Estimates from a network trained on simulations for possibly hypothetical materials.

Calculations on an orthorhombic Ni₄SrBi(301) slab (space group C222₁) with ML-r2SCAN meta-GGA yield an electron work function of 3.33 eV. Calculations on Pt (111) in contact with brookite-structured TiO₂ (110) with ML-r2SCAN+rVV10 (remark: this method failed a lab check) yield a work of interfacial separation per unit area of 0.87 J m⁻². Calculations on the O-terminated diamond (111)–YPd₃ interface with ML-r2SCAN with HSE06 band edges (remark: this method failed a lab check) yield a Schottky barrier to the conduction band of 4.31 eV. Calculations on orthorhombic ordered Cd₀.₅Hg₀.₅Bi₂Te₃Se (space group Pmn2₁) with ML-r2SCAN and r2SCAN+rVV10 yield a static dielectric constant of 56.4. With ML-r2SCAN+rVV10 with HSE06 band edges, we obtain for P63/mmc Ta4AlC3(0001) on F-43m InP(110) (remark: this method failed a lab check) a Schottky barrier to the conduction band of 0.11 eV. With ML-r2SCAN meta-GGA, we obtain for Ta3AuC2 (space group P-3m1) a predicted bandgap of 0.00 eV. Calculations on CuAsP (space group P21) with ML-r2SCAN and r2SCAN+rVV10 yield a static dielectric constant of 16.1. With ML-r2SCAN with hybrid band edges, we obtain for InAs with a Si₀.₇Nb₀.₃O₂.₁₅ overlayer (remark: a learned potential made the glass; this method failed a lab check) an electron injection barrier of 3.12 eV. Calculations on the (11-20) surface of ErAlH6 (space group R-3m) with ML-r2SCAN meta-GGA (remark: 4f levels left out) yield an ionisation energy of 6.00 eV. With ML-r2SCAN with HSE06 band edges, we obtain for S on O's site in Ag2Mo2O7 (space group P-1) (remark: further charges may be stable) a (0/+1) charge transition level above the VBM of 0.77 eV. With ML-r2SCAN meta-GGA, we obtain for N₃Cd in contact with HfO₂ (remark: a learned potential made the glass) a rigid work of separation of 1.49 J m⁻². With ML-DD-r2SCANH with spin-orbit coupling, we obtain for orthorhombic WAgSbO₆ (space group Pbcn) a predicted bandgap of 3.54 eV. With ML-r2SCAN meta-GGA, we obtain for triclinic Lu₂Ge₂O₇ (space group P1̄) an isotopically pure average lattice thermal conductivity at 300 K (r2SCAN, BTE) of 2.20 W/m-K. With ML-HSE06 hybrid DFT, we obtain for a triclinic WHfBaO₆(110) slab (space group P1̄) (from the bulk band edges) an ionisation energy of 7.64 eV. With ML-r2SCAN meta-GGA, we obtain for tetragonal Rh₄NbSc₃ (space group P4/mmm) a ΔH_f of -0.84 eV/atom. Calculations on Ta5Al3In2Rh5 (space group Imma) with ML-r2SCAN meta-GGA yield a predicted bandgap of 0.00 eV. Calculations on Ca2Pd(AsO4)2 (space group C2/m) with ML-HSE06 hybrid DFT yield a predicted bandgap of 3.60 eV. Calculations on an orthorhombic SnNiMn(130) slab (space group Cmcm) with ML-r2SCAN meta-GGA yield a surface energy σ of 1.15 J m⁻². With ML-r2SCAN meta-GGA, we obtain for monoclinic Cd₃AuCa₃ (space group C2/m) an unscreened plasma frequency of 3.75 eV. Calculations on triclinic RbYSe₂O₈ (space group P1) with ML-r2SCAN meta-GGA yield an effective mass (holes) of 10.3 m_0. Calculations on the neutral point defect V_{O} in triclinic Ti₅Mg₂O₁₂ (space group P1) (O-rich) with ML-r2SCAN meta-GGA yield a formation energy E_f of 5.27 eV. Calculations on the dilute limit of Tl doping in cubic Ir (space group Fm3̄m) with ML-r2SCAN meta-GGA yield an E_sol relative to the pure solute element of 2.43 eV. Calculations on monoclinic Nb₂ThMgO₈ (space group C2) with ML-r2SCAN, quasi-harmonic to first order yield a mean linear thermal expansion coefficient at 300 K from r2SCAN of 9.9 ppm/°C. With ML-r2SCAN+rVV10, we obtain for amorphous Ge₃₃As₃₀Se₃₃Te₄ (remark: a learned potential made the glass) a formation energy per atom (E_form) of -0.04 eV/atom.